# Values estimated by a neural network for real and hypothetical materials (not simulated directly)

With ML-HSE06 hybrid DFT, we obtain for tetragonal CaCdTe2 in P4/nmm an estimated band gap of 1.4 eV. Calculations on K2HgGeSe2S2 in C2 (at 300 K) with ML-r2SCAN meta-GGA yield an isotopically pure lattice thermal conductivity of 0.5 W/(m K). Calculations on Fm-3m PaN(110) on C2/m Sc2Si2O7(010) with ML-r²SCAN+rVV10 (remark: this method failed a lab check) yield a work of separation of 1.8 J/m². Calculations on amorphous C60Li29Ta11 oxide with ML-r²SCAN+rVV10 (remark: a learned potential made the glass) yield a formation energy of -2.4 eV/atom. Calculations on Cs6Be4Sn2P3O9F19 in P-1 with ML-r2SCAN meta-GGA yield an electronic permittivity of 2.1. With ML-r²SCAN with HSE06 band edges, we obtain for a Pd_Ga center in monoclinic Ca11Ga14O32 in C2 (in the growth that favours it most) (remark: further charges may be stable) a formation energy with Fermi level in mid gap of 2.4 eV. Calculations on amorphous La46As29Ta19Al6 oxide with ML-HSE06 hybrid DFT (remark: a learned potential made the glass) yield an estimated gap with tail states of 5.1 eV. Calculations on the Pb(111)/BP(110) interface with ML-r²SCAN+rVV10 with HSE06 band edges yield an electron barrier of 1.3 eV. Calculations on Ru and Th on each other's sites in hexagonal Th7Ru3 in P63mc (charge: 0) with ML-r2SCAN meta-GGA yield an energy to exchange two nearby atoms of 3.0 eV. With ML-r²SCAN+rVV10 with HSE06 band edges, we obtain for the TiSi2(010) [Cmcm]/cubic Cu3NbS4(100) interface (remark: this method failed a lab check) an electron barrier of 0.7 eV. Calculations on GaAs0.125P0.625Sb0.25/Al0.3125Ga0.6875As0.1875P0.8125 on a (110) GaAs substrate with ML-HSE06 + SOC (remark: this method failed a lab check) yield a hole barrier from the first layer into the second of 0.5 eV. With ML-r2SCAN meta-GGA, we obtain for monoclinic InGeF7 (001) in P21 (from the bulk band edges) an ionization potential of 11.3 eV.